Machine-learning estimates, not calculations

aluminum nitride (AlN), interstitial Re diffusion, 1+ charge state
functional: ML-estimated HSE06 hybrid DFT
migration barrier: 2.43 eV

alumina (Al2O3) [No. 167], interstitial N diffusion, corundum, 1- charge state
functional: ML-predicted r2SCAN meta-GGA
migration barrier: 1.86 eV

HfO2 [Pca21], Ag on Hf's site next to Ta on Hf's site
functional: estimated HSE06 hybrid DFT
binding energy (positive if they attract) (Ag_Hf(-3) + Ta_Hf(-2) → Ag_Hf–Ta_Hf(-5)): -0.5 eV

silicon carbide (SiC) [No. 216], interstitial Hf diffusion, 3C, neutral charge state
functional: ML-estimated HSE06 hybrid DFT
migration barrier: 1.71 eV